According to ML-r²SCAN, Pd$_{3}$Cu$_{2}$Zn (space group P4/mmm) has a plasma energy of 6.0 eV.

At the ML model of a dielectric-dependent hybrid+SOC level, the interface of SrZr$_{0.25}$Hf$_{0.75}$O$_{3}$ with Sr$_{0.5}$Pb$_{0.5}$Hf$_{0.25}$Ti$_{0.75}$O$_{3}$ (substrate: LaAl$_{0.25}$Sc$_{0.75}$O$_{3}$(001)) (remark: this method failed a lab check) shows a CBO (second layer − the first layer) of -2.1 eV.

According to ML-r²SCAN, a dilute Sb solute in Al (space group P6$_{3}$/mmc) has a heat of solution with respect to the pure elemental solute of 1.3 eV.

According to ML-HSE06+SOC, the interface of InGaAs (In fraction 0.3125) with AlGaP (Al fraction 0.0625) (substrate: GaAs(001)) (remark: this method failed a lab check) has a CBO (second layer − the first layer) of 0.3 eV.

According to ML-r²SCAN, the Ir$_{3}$Rh–amorphous ZrO$_{2}$ interface (remark: a learned potential made the glass; this method failed a lab check) has a Φ$_{m}$,eff of 4.8 eV.

According to ML-r²SCAN+rVV10 with HSE06 band edges, Li$_\text{i}$ in MoWSe$_{2}$S$_{2}$ (space group Cc) (growth conditions giving the lowest defect formation energy) (remark: further charges may be stable) has a midgap formation energy of 0.9 eV.

According to ML-r²SCAN, Sr2OTe (space group R32) (remark: without LO-TO splitting) has a highest phonon wavenumber at q = 0 (without LO–TO splitting) of 380 cm^-1.

According to ML-r²SCAN+U+rVV10, Tl2AgCrCl6 (space group P-42m) has an effective mass of a hole (m*$_{h}$) of 1.6 m_0.

At the ML-r²SCAN level, Sr and Ca on each other's sites in Sr$_{2}$CaPd$_{3}$O$_{6}$ (space group Fmmm) (charge: 0) shows an E$_{f}$ (close antisite pair) of 0.5 eV.

According to ML-r²SCAN, a dilute Mg solute in Fe (space group I4/mmm) has a heat of solution with respect to the pure elemental solute of 1.1 eV.

According to ML-r²SCAN with HSE06 band edges, a V$_{3}$Si/CdZnTe$_{2}$ (110) Schottky contact (remark: this method failed a lab check) has an n-type Schottky barrier of 0.4 eV.

According to an ML model of a learned potential, amorphous As22Ge7Te71 has a mass density ρ$_{m}$ of 5.5 g/cm3.

According to ML-r²SCAN+U, Ba$_{3}$Hf$_{3}$Tl$_{3}$V$_{4}$O$_{20}$ (space group C2/m) (remark: without LO-TO splitting) has a highest phonon wavenumber at q = 0 (without LO–TO splitting) of 926 cm^-1.

According to ML-r²SCAN, Na$_{2}$Mg$_{2}$P$_{3}$O$_{9}$N (space group P2$_{1}$3) (remark: without LO-TO splitting) has a highest phonon wavenumber at q = 0 (without LO–TO splitting) of 1240 cm^-1.

According to ML-r²SCAN, the RuSn–amorphous ZrO$_{2}$ interface (remark: a learned potential made the glass) has a work per unit area to separate the interface without relaxation of 0.3 J/m².

At the ML-r²SCAN level, Sr$_{2}$P$_{2}$S$_{6}$ (space group P2$_{1}$/c) shows an electronic contribution to the dielectric constant from r2SCAN of 4.5.

According to ML-r²SCAN+rVV10 on a learned potential's paths, F vacancy diffusion in KThSe$_{2}$SF$_{5}$ (space group C2) (ion charge: -1, path: the easiest) has a barrier height for migration of 0.5 eV.

At the ML-r²SCAN level, Ir5Zr2B4 (space group Cm) shows a plasma energy of 2.9 eV.

According to ML-HSE06, CdGaSbTe (space group R3m) has an electronic part of the relative permittivity (ε$_{el}$) of 11.

According to ML-r²SCAN+U, BaZnFe$_{4}$S$_{7}$ (space group Pna2$_{1}$) has an E$_{f}$ of -0.9 eV per atom.

At the ML-r²SCAN level, Zr$_{2}$N$_{2}$Te (space group P6$_{3}$/mmc) shows an incompressibility of 143 GPa.

According to an ML model of the study of adsorption in HSE06 (starting from r²SCAN's structures), a CPt$_{3}$Ga$_{2}$(10$\bar{1}$0) slab (space group P6$_{3}$/mmc) has an E$_{ad}$ of H using HSE06 of -0.6 eV.

According to ML-r²SCAN, Pt and Fe on each other's sites in Fe$_{3}$Pt (space group Pm$\bar{3}$n) (charge: 0) has an E$_{f}$ (close antisite pair) of 0.6 eV.

At the ML-r²SCAN level, Li$_{9}$As$_{2}$P$_{4}$Se$_{21}$ (space group P1) (remark: without LO-TO splitting) shows a highest phonon wavenumber at q = 0 (without LO–TO splitting) of 480 cm^-1.

At the ML-r²SCAN+rVV10 level, Rb$_{2}$CdH$_{2}$OsCl$_{5}$O$_{3}$ (space group P$\bar{1}$) shows a m$_{e}$* of 24 m_0.

At the ML-r²SCAN+D3 level, amorphous Se$_{0.56}$Ga$_{0.18}$Sb$_{0.13}$Si$_{0.13}$ (remark: a learned potential made the glass) shows a predicted band gap (tail states excluded) of 1.8 eV.

According to ML-r²SCAN+rVV10, a ZnInSb$_{6}$(401) slab (space group C2/m) has a surface formation energy of 0.5 J/m².

At the ML-r²SCAN+rVV10 level, Cu(001) on Ti2N(111) (anti-rutile structure) (remark: this method failed a lab check) shows a separation work of 2.9 J/m².

According to ML-r²SCAN, a ScPd$_{2}$GeSb(001) slab (space group P4/nmm) has a surface formation energy of 0.9 J/m².

At the ML-r²SCAN level, Y$_{3}$Sc$_{2}$Al$_{3}$Ga$_{2}$C$_{5}$S$_{5}$ (space group C2/m) (remark: without LO-TO splitting) shows a highest phonon wavenumber at q = 0 (without LO–TO splitting) of 796 cm^-1.

At the ML-r²SCAN level, ZnHf7 (space group P4/mmm) shows a shear modulus of 54 GPa.

At the ML-r²SCAN+rVV10 level, Na$_{7}$LiHf$_{4}$Zr$_{8}$Bi$_{8}$O$_{40}$ (space group P2$_{1}$/c) shows a m$_{e}$* of 0.7 m_0.